Task: estimate the ML-r2SCAN with HSE06 band edges result for the PtGe–AlSb(001) interface (remark: this method failed a lab check).
Answer: n-SBH 0.97 eV

Task: estimate the ML-r2SCAN+rVV10 result for the Ag3Ca2Cl7(31-1) surface (Cm, monoclinic).
Answer: surface energy σ 0.35 J/m2

Task: estimate the ML-r2SCAN+rVV10 result for the VBr homobilayer (remark: this method failed a lab check).
Answer: work of separation W_sep 0.250 J/m2

Task: estimate the ML-r²SCAN result for Co3Ga9Ir6Sr3Zn5Zr9 (Cm, monoclinic).
Answer: Drude plasma energy ħΩ_p 1.96 eV

Q: What does ML-r2SCAN+rVV10 give for Ge9In8Pt3 (P6_3/mcm, hexagonal)?
A: The predicted band gap Eg is 0.00 eV.

Task: estimate the ML-RPBE result for the Co5Mg6Zn(010) surface (Imma, orthorhombic).
Answer: RPBE adsorption energy of N -0.61 eV

Q: What does ML-r²SCAN give for the BPd4Y(101) surface (Pnma, orthorhombic)?
A: The WF is 4.02 eV.

Q: What does ML-r²SCAN give for the LaZn–H-terminated diamond(111) interface?
A: The interfacial energy σ is -0.25 J/m2.